- C16H20CuAs4O6 (P-1): ML-r²SCAN+rVV10 elastic constant (C33) 25 GPa
- Rb4RhSCl12 (P4/mmm): ML-r²SCAN+rVV10 elastic constant (C11) 27 GPa
- hexagonal Sc₂O₂S(0001) grown on orthorhombic Sr₂Ta₂O₇(010), coincidence cell 2: ML-r²SCAN+rVV10 with HSE06 band edges conduction offset (film less substrate) 1.1 eV
- HfAl₆Sn (Amm2): ML-r2SCAN volume 18 Å³ per atom
- NiMn(SeO₃)₂ (P-1): ML-r²SCAN+U shifted to the HSE06 gap onset of direct absorption at 1 per μm 4.0 eV
- Zr₃Rh₂NiAl₃ (P-62m): ML-r2SCAN reflectance (550 nm) 58 %
- NaAgCeSe₃ (P2₁/m): ML-r²SCAN+rVV10 distance to the next conduction band 0.0 eV
- Bi3O7 (Imma): ML-r2SCAN interband ε2 (2 eV) 1.3
- Rh₃Al₃O₈ (Cm): ML-HSE06 predicted least direct gap 2.0 eV
- CaB9N (R-3m): ML-r²SCAN shifted to the HSE06 gap onset of direct absorption at 10 per μm 3.5 eV
- Sc₂Cu₂O₅ (P4₂/m): ML-r2SCAN electron polaron binding 201 meV
- AlHf₂Te₄ (C2/m): ML-r²SCAN+rVV10 interband ε2 (3 eV) 10
- Ni6GaSn (P-6m2): ML-r2SCAN lowest plasmon 16 eV
- Sc₂SnC (Fm-3c): ML-r2SCAN states at Fermi level 0.31 per eV per atom
- Y₃Cu₈W₃ (Immm): ML-r2SCAN lowest plasma frequency 2.3 eV
- ordered Te₀.₂₅S₀.₇₅Sc (Cmmm): ML-r2SCAN elastic constant (C13) 71 GPa
- Hf₃Cr₄GePd₆Au₂ (Fm-3m): ML-r2SCAN highest phonon frequency 247 cm-1
- Zn₃Sb₂As₄ (P2₁): ML-r2SCAN volume 25 Å³ per atom
- Zr₆BPt (I4/mmm): ML-r2SCAN resistivity times mean free path along best axis 14 ×10⁻¹⁶ Ω m²
- LiGeF₅ (C2/c): ML-r²SCAN shifted to the HSE06 gap predicted onset above band gap 0.42 eV
- S₁₄H₁₅NO₅ (P1): ML-r²SCAN + spin-orbit coupling valence spin splitting 0.0 meV
- ScAgGe₄Au₃ (P6₃mc): ML-r2SCAN bulk over shear modulus 5.6
- Eu₂MgIrSe₆ (P2₁/c): ML-r2SCAN spin polarisation at Fermi level 80 %
- MgCe₃Cu₄ (R-3m): ML-r²SCAN+rVV10 size of the spin polarisation at Fermi level 4 %